Output of a DFT surrogate for materials that may not exist.

| formula | method | remark | interfacial cleavage energy [J m⁻²] |
|---|---|---|---|
| Ti2N (101) covered by In (101) | ML-r²SCAN+rVV10 | this method failed a lab check | 2.33 |
| PbO (001) covered by NiAl (110) | ML-r²SCAN+rVV10 | this method failed a lab check | 0.55 |
| rutile-type GeO2 (101) covered by Al3Sc (111) | ML-r²SCAN+rVV10 | this method failed a lab check | 2.66 |
| PbWO4 (001) covered by Tl (0001) | ML-r²SCAN+rVV10 | this method failed a lab check | 0.39 |
| TiSi (001) covered by Cu3Au (111) | ML-r²SCAN+rVV10 | this method failed a lab check | 2.83 |
| Si-terminated CoSi (111) covered by Ir (001) | ML-r²SCAN+rVV10 | this method failed a lab check | 4.74 |
| SrF2 (110) covered by Fe (110) | ML-r²SCAN+rVV10 | this method failed a lab check | 0.61 |
| Mo2N (100) covered by Re (0001) | ML-r²SCAN+rVV10 | this method failed a lab check | 4.29 |
| Rh(111) on WC-ended W2C(110) (ζ-Fe2N structure) | ML-r²SCAN+rVV10 | this method failed a lab check | 4.89 |
| Mo2C (101) covered by Sb (0001) | ML-r²SCAN+rVV10 | this method failed a lab check | 1.84 |
| Os(0001) on AlF3(01−12) (rhombohedral trifluoride structure) | ML-r²SCAN+rVV10 | this method failed a lab check | 0.46 |
| Mg-terminated KMgF3 (001) covered by Cu (001) | ML-r²SCAN+rVV10 | this method failed a lab check | 0.51 |